Estimated by a model fitted to DFT

crystal, theory, remark, result
hexagonal AuSn (10-10) on cubic SrS (100), ML-predicted r²SCAN+rVV10, this method failed a lab check: work of separation, ideal work of separation (W_sep) 0.7 J/m2
NiAl (110) in contact with layered boron nitride-type BN (0001), ML-predicted r²SCAN+rVV10, this method failed its lab check, separation work 0.3 J/m2
orthorhombic Fe3C (010) on orthorhombic Ti6Ge5 (110), ML-predicted r²SCAN+rVV10, -, ideal work of separation (W_sep) 4 J/m2
P4mm BaTiO3(100) on Fm-3m Li2Te(111), ML-predicted r²SCAN+rVV10, -, ideal work of separation (W_sep) 1 J/m2
hexagonal Cr2AlC (0001) on cubic Si (110), ML-predicted r²SCAN+rVV10, this method failed a lab check: work of separation, ideal work of separation (W_sep) 4.1 J/m2
tetragonal AgIn5Se8 (001) on tetragonal Ba2CaWO6 (110), ML-predicted r²SCAN+rVV10, -, ideal work of separation (W_sep) 0.7 J/m2
CsCl-type YbPd (111) on tetragonal TaO2 (100), ML-predicted r²SCAN+rVV10, -, ideal work of separation (W_sep) 1.9 J/m2
cubic TiNiSn (110) on cubic RbI (110), ML-predicted r²SCAN+rVV10, -, ideal work of separation (W_sep) 0.6 J/m2